Surrogate-model predictions for possibly hypothetical materials.

ML-DFT (r2SCAN) predicts that Ag$_2$FeYS$_4$ (silver iron yttrium sulfide) (space group I$\bar{4}$2m) has an electron band mass of 3.6 m_0.
ML-r2SCAN with HSE06 band edges predicts that the point defect At$_{O}$ in ZnCdO$_2$ (zinc cadmium oxide) (space group Cm) (remark: further charges may be stable) has a trap level E$_t$ − E$_v$ (0/+1) of 1.43 eV.
ML-DFT (r2SCAN) gives As solute in Ni at 650 K a free energy change per solute atom on segregation from the bulk to grain boundaries of -0.63 eV.
ML-DFT (r2SCAN) predicts that intermetallic La$_3$YNi$_2$ (space group C2/m) has a formation energy from the elements of -0.18 eV per atom.
ML-DFT (r2SCAN) gives W2Te3 (space group P-1) a shear modulus G of 25.5 GPa.
ML-r2SCAN+D4 gives In$_2$TeS (space group R3m) a shear modulus G of 12.9 GPa.
ML-r2SCAN on a learned potential's paths predicts that Al$_{i}$ migration in gold dialuminide (space group Fm$\bar{3}$m) (path: the easiest) has a migration energy barrier of 1.27 eV.
ML-r2SCAN+U predicts that ScFeCu6O12 (space group R-3) has a formation energy from the elements of -1.10 eV per atom.